Learned estimates of DFT results for known or invented materials (not first-principles results)

We ran ML-r2SCAN on HfSiO4 with a largely disordered SrHf overlayer (remark: a learned potential made the glass; this method failed a lab check) and found that its effective work function is 3.6 eV.

When Ga8FeZr2 (space group P-62m) is calculated with ML-r2SCAN, the plasma frequency is 3.3 eV.

When Be3MgTeSe3 (space group Pmn2_1) is calculated with ML-HSE06, the energy of formation is -0.9 eV/atom.

We ran ML-HSE06 on RbLiHPO3 (space group C2) and found that its estimated band gap is 7.1 eV.

When In4La4SrBaS14 (space group P3) is calculated with ML-r2SCAN+D4, the shear modulus is 24 GPa.

When LiMgH3 (space group R-3) is calculated with ML-HSE06, the estimated band gap is 4.8 eV.

We ran ML-r2SCAN+rVV10 on a learned potential's paths on Lu vacancy diffusion in In2LuP2 (space group P6_3/mmc) (path: the easiest) and found that its migration barrier is 2.3 eV.

When the (110) surface of Cu2P (space group Fm-3m) is calculated with ML-r2SCAN+rVV10, the work function is 5.0 eV.

We ran ML-r2SCAN with HSE06 band edges on P-site Sn (SnP) in TeP2 (space group C2/c) (in the growth regime where the defect forms most readily) (remark: further charges may be stable) and found that its formation energy with Fermi level in mid gap is 0.9 eV.

When La5Al12BiIr3Rh2 (space group I-4m2) is calculated with ML-r2SCAN, the phonon-limited resistivity at 300 K is 81 μΩ cm.

When the Al impurity in Pd at T = 450 K is calculated with ML-r2SCAN, the free energy of segregation to grain boundaries is -0.2 eV.

When Ga2YLaSr2O8(1 2 -1) surface (space group P2_1/m) is calculated with ML-r2SCAN, the ionization energy is 5.5 eV.

We ran ML-r2SCAN+rVV10 on amorphous In87As13 oxide (remark: a learned potential made the glass) and found that its density is 6.6 g/cm³.

We ran ML-r2SCAN+rVV10 on P63/mmc C(0001) on P4/nmm LaCuOSe(101) (remark: this method failed a lab check) and found that its work of separation is 0.4 J/m².

We ran ML-r2SCAN+rVV10 on Bi2Na6O(3-1-21) surface (space group R-3) and found that its surface energy is 0.4 J/m2.

When AlSiP3 (space group Pnma) is calculated with ML-r2SCAN, the shear modulus is 69 GPa.